Task: estimate the ML-r2SCAN+rVV10 result for orthorhombic perovskite-structured NaTaO3(120) with a Ni(001) overlayer (remark: this method failed a lab check).
Answer: work of separation (WoS) 1.28 J/m^2

Task: estimate the ML-r2SCAN+rVV10 result for amorphous Al82H18 (ρ = 2.286 g/cm³) (remark: a learned potential made the glass).
Answer: elastic modulus (E) 99 GPa

Q: What does ML-HSEsol give for Ca5Pb2SnF16 (Cm, #8)?
A: The static k value is 17.7.

Task: estimate the ML-r2SCAN+rVV10 result for amorphous ZnO-SiO2-WO3-GeO2 (36 mol% SiO2, 12 mol% WO3 and 10 mol% GeO2, balance ZnO) (remark: a learned potential made the glass).
Answer: energy of formation -2.26 eV atom⁻¹

Q: What does ML-r2SCAN+rVV10 with HSE06 band edges give for the Ta2Se/single-layer Bi2Se3 junction (remark: this method failed a lab check)?
A: The electron Schottky barrier is -0.78 eV.

Task: estimate the ML-r2SCAN+rVV10 result for amorphous La2O3-Al2O3-SiO2 (24.8 mol% Al2O3 and 9.5 mol% SiO2, balance La2O3) (remark: a learned potential made the glass).
Answer: dens. 5.50 g cm⁻³

Task: estimate the ML-r2SCAN+rVV10 result for the (21-31) surface of GaSnTaO6 (P6322, #182).
Answer: ionization potential 7.31 eV

Q: What does ML-r²SCAN give for Sr4MgMn2InS6O4 (P-1, #2)?
A: The electron effective mass m* is 4.0 m₀.

Task: estimate the ML-r²SCAN result for the (20-1) surface of Hf2CrTe4 (C2/m, #12).
Answer: energy of hydrogen adsorption with the regularized-restored SCAN (r²SCAN) functional 0.27 eV

Task: estimate the ML-r²SCAN result for Ba2Au9Pt (P41, #76).
Answer: plasma frequency 3.51 eV

Q: What does ML-r2SCAN+rVV10 with HSE06 band edges give for δ-Ni2Si(001)/monoclinic MgGeO3(110) (remark: this method failed a lab check)?
A: The electron Schottky barrier is 0.46 eV.

Q: What does ML-r2SCAN with HSE06 band edges give for a vanadium-for-Sn substitution in HfNiSn (F-43m, #216) (remark: further charges may be stable)?
A: The acceptor level (0/-1) above Ev is 0.29 eV.